Machine-learned estimates follow: all values approximate what the named method would give, and none is a calculation or measurement. Some random noise has been added.

With exchange and correlation described by estimated r²SCAN+rVV10, the relaxed separation work (lower of the values for leaving the impurity on the film or on the substrate) for Sb(0001) on ilmenite-type MgTiO3(10-14) with 7.3 atoms/nm² of Cl trapped beneath the film (remark: this method failed a lab check: a work of adhesion's change between two substrates) is about 0.34 J m-2.
For an interstitial Cr atom neighboring an interstitial Ti atom in α-SnO (P4/nmm), the binding energy (positive if they attract) (between neutral defects) expected from estimated HSE06 is -0.6 eV.
Property: work of adhesion (energy per area to part the interface into relaxed surfaces, leaving the impurity where the energy is lower); system: Cr(110) on Sn-ended 211 MAX-type Zr2SnC(0001) with a sheet density of 1.0e15 Al atoms per cm² where the two meet (remark: not checked against measurements); estimated r2SCAN value: 2.0 J m-2.
Using estimated r2SCAN, we find that the dopant segregation energy (positive if the dopant prefers the semiconductor interior to every interface site) for interstitial Ni where CoSi2 meets Ge(111) (remark: an idealized interface) is about -1.64 eV.
The estimated r2SCAN segregation energy (best interface site versus semiconductor bulk, negative values favour pile-up) for an interface between CuGa2 and Ge(111) containing a substitutional Be atom (remark: an idealized interface) is 0.2 eV.
Evaluating the neutral-interstitial binding energy for interstitial Au held at the Sb2V cluster in Si-I with estimated HSE06 gives 4.2 eV.
Method: estimated HSE06; property: vacancy-dopant cluster binding energy (amount by which the neutral cluster lies below all its isolated neutral parts); structure: a vacancy with one Al and three B on neighbouring lattice sites in Ge; value: about 0.1 eV.
In the estimated r2SCAN description of Cr(110) on TaN-ended TaN(11-21) (ε-TaN type) with 1.1e15 O atoms per square centimetre where the two meet (remark: not checked against measurements), the relaxed adhesion energy (work per area to split the interface, minimized over which surface keeps the impurity) is 1.5 J m-2.
The estimated HSE06 data give the binding energy (positive if they attract) (between neutral defects) for a Pt–Ti defect pair (Pt_Ge–Ti_i) in Ge (germanium) as about 1.9 eV.
Using estimated HSE06, we find that the association energy (neutral defects, positive means attraction) for interstitial H next to interstitial Ni in zinc-blende SiGe (F-43m, an ordered alloy) is 1.4 eV.
Estimated HSE06 predicts the binding energy (positive if they attract) (between neutral defects) for Co on Si's site next to interstitial W in zinc-blende SiGe (F-43m, an ordered alloy) to be about 2.5 eV.
Our estimated r2SCAN estimate of the interfacial segregation energy for H at an interstitial site at the buried interface of ZrC-covered SiGe(100) (remark: an idealized interface) is -0.75 eV.
Using estimated HSE06, we find that the pair binding energy (positive = bound) for neutral defects for a platinum–vacancy defect pair (Pt_In–v_P) in ZB indium(III) phosphide is 0.4 eV.
In the case of Al3Sc(111)/VSi-ended A15-type V3Si(001) with 6.9 Mn atoms per square nanometre between film and substrate (remark: this method has passed no lab check, and failed one on pairs that react), the relaxed separation work (lower of the values for leaving the impurity on the film or on the substrate) from estimated r²SCAN+rVV10 is 3.62 J m-2.
Question: For an adsorbed Cl atom and Se on the S sublattice in adjacent positions in the WS2 monolayer lattice, what is the pair stabilization energy (energy saved by combining two neutral defects into a neutral complex) in estimated HSE06? Answer: 0.6 eV.
Based on estimated HSE06, the complex binding energy (positive = bound) for neutral defects for a pair made of a sodium interstitial and sulfur at the oxygen position (Naᵢ–S_O) in magnesium monoxide (MgO) (Fm3̄m, #225) is estimated at 0.34 eV.
[estimated r²SCAN+rVV10] The relaxed film-substrate work of separation for a layer of Sn(100) on a substrate of rock salt-type BaO(001) with Si at 10.9 atoms per nm² sandwiched between them (remark: this method failed a lab check: a work of adhesion's change between two substrates) is 1.1 J m-2.
